HgCu has a room-temperature ML-estimated Debye temperature of 130 kelvin.